Surrogate-model predictions

formula & method & remark & ideal work of separation (W$_{sep}$) [J m-2] \\
\hline
film of cubic ThTe(111) on tetragonal CuGaS$_2$(103) & estimated r2SCAN+rVV10 & this method failed a lab check: work of separation & 2.76 \\